Compound; Symmetry; System; Theory; Remark; Ionization energy [eV]
BaZrN2; P4/nmm; (001) surface; ML-r2SCAN+rVV10; -; 2.3
SrNiO2; C2/m; (10-1) surface; ML-DFT (r2SCAN); -; 3.4
C2H6K3O8P(1-11) surface; P-1; -; ML-r2SCAN+rVV10; -; 5.2
CsHoTe2O8(10-2) surface; C2/c; -; ML-DFT (r2SCAN); 4f levels left out; 6.4
Ti2GeO6(101) surface; Pnnm; -; ML-DFT (r2SCAN); -; 7.9
CdGa4P4Se(11-20) surface; R3m; -; ML-DFT (r2SCAN); -; 5.6
RbAgTe; P-1; (010) surface; ML-r2SCAN+rVV10; -; 4.0
ScAuN2; R-3m; (10-14) surface; ML-r2SCAN+rVV10; -; 4.8